Properties predicted by machine learning for real and hypothetical materials

| Compound | Space group | System | Theory | Remark | Result |
|---|---|---|---|---|---|
| a-Se67S16La9Si8 | - | - | ML-r2SCAN+rVV10 | a learned potential made the glass | formation energy -0.33 eV/atom |
| dilead trioxide | P42/nmc, No. 137 | - | ML-HSE06 | - | predicted band gap 1.95 eV |
| Be4Al2O7(310) surface | C2221, No. 20 | - | ML-r2SCAN | - | ionization potential 6.83 eV |
| Mn2PtSe6 | C2/m | neutral Se vacancy, Se-rich | ML-r2SCAN+rVV10 | - | defect formation enthalpy ΔHf 1.62 eV |
| Sr2ErRuO6 | P1, No. 1 | - | ML-r2SCAN | - | electron effective mass m* 1.44 mₑ |
| a-Se71Bi19Si10 | - | - | ML-r2SCAN+D3 | a learned potential made the glass | predicted energy gap excluding band tails 1.52 eV |
| TiRh2Cu | P42/mmc, No. 131 | - | ML-r2SCAN | - | predicted band gap 0.00 eV |
| InSb | F-43m | Mg on In's site, in the growth that favours it most | ML-r2SCAN with HSE06 band edges | further charges may be stable | formation energy for EF in the middle of the band gap 0.40 eV |
| TaN(110) contact to ML SnS | - | - | ML-r2SCAN+rVV10 with HSE06 band edges | this method failed a lab check | electron Schottky barrier 1.06 eV |
| CaZrGe2O7 | C2, No. 5 | - | ML-r2SCAN | - | effective mass of a hole (m*h) 3.3 mₑ |
| Rb10Y5Sc3Sb2Te20 | P4/mmm, No. 123 | - | ML-G0W0 with spin-orbit coupling | - | predicted band gap 1.44 eV |
| SrLaCu4 | C2/m, No. 12 | - | ML-r2SCAN | - | intrinsic resistivity at 300 K 29.0 μΩ-cm |
| a-SiO2-B2O3-P2O5 (molar ratio 63.9:28.6:7.5) | - | - | ML-r2SCAN+rVV10 | a learned potential made the glass | Young modulus 43.9 GPa |
| NbPuI6 | C2, No. 5 | - | ML-r2SCAN+U | - | electron effective mass m* 5.7 mₑ |
| amorphous Si56La44 oxide | - | - | ML-r2SCAN with HSE06's shift | a learned potential made the glass; this method failed a lab check | predicted optical band gap Eg from the Tauc plot 6.37 eV |
| CoSb on top of ZnTe(001) | - | - | ML-r2SCAN | - | specific interfacial energy 0.99 J m-2 |
| Rb7TlTe4 | R-3m, No. 166 | cobalt incorporated on the tellurium sublattice | ML-HSE06 | further charges may be stable | acceptor ionization energy (-1/0) 2.08 eV |
| ZnGaPS | Pmn21, No. 31 | copper incorporated on the zinc sublattice | an ML model of the study of a defect (r2SCAN, against HSE06's band edges, with one trapped carrier's self-interaction removed) | further charges may be stable | defect formation enthalpy at mid-gap EF under the growth conditions most favourable to the defect -0.10 eV |
| CaGeN2 | Pbca | La on Ca's site | an ML model of the study of a defect (r2SCAN, against HSE06's band edges, with one trapped carrier's self-interaction removed) | further charges may be stable | defect formation enthalpy at mid-gap EF under the growth conditions most favourable to the defect 0.30 eV |
| CsScZr2N4 | I4/mmm, No. 139 | at 300 K | ML-r2SCAN | - | κ_lat without phonon-isotope scattering 9.0 W m-1 K-1 |
| a-Se65Ge35 | - | - | ML-HSE06 | a learned potential made the glass | predicted energy gap excluding band tails 2.14 eV |
| Cs2WBr2Cl4 | I4/mmm | - | ML-r2SCAN+U+rVV10 | - | predicted band gap 1.70 eV |
| ZnReSiO2N2 | P-4m2, No. 115 | - | ML-r2SCAN | - | bulk modulus 249 GPa |
| CaMgVS3 | Fmm2, No. 42 | - | ML-HSE06, on the structure from r2SCAN+U | - | electronic part of the relative permittivity (εel) 5.56 |
| SrTi2O4 | Im-3, No. 204 | - | ML-PBEsol+U | - | static relative permittivity 25.1 |
| KCaBiF6 | P-1, No. 2 | - | ML-r2SCAN | - | predicted band gap 5.59 eV |
| La6MgAg5(010) surface | Immm, No. 71 | - | ML-r2SCAN | - | surface energy γ 0.80 J m-2 |
| MgSc4AlZnRu | Pmn21 | - | ML-r2SCAN | - | plasma frequency 2.52 eV |
| Hf2TiB6(11-26) surface | P6/mmm, No. 191 | - | ML-r2SCAN | - | workfunction 4.13 eV |
| C11H10N2O5 | P-1, No. 2 | - | ML-r2SCAN | - | G 5.8 GPa |
| RbAg2SbCl6 | R3 | - | ML-HSE06 | - | ΔHf -1.06 eV/atom |
| Ti4W2C3P3 | C2/c | neutral W vacancy, W-rich | ML-r2SCAN | - | defect formation enthalpy ΔHf 3.08 eV |